Machine-learning estimates, not calculations

La(001) on top of Mo2B(101); surrogate r2SCAN+rVV10 (remark: this method has passed no lab check, and failed one on pairs that react); work of separation 3.23 J/m²